According to ML-r2SCAN+rVV10 with HSE06 band edges, the Li₂O(111) (antifluorite type)–Ga(010) interface has a φBn of 5.3 eV.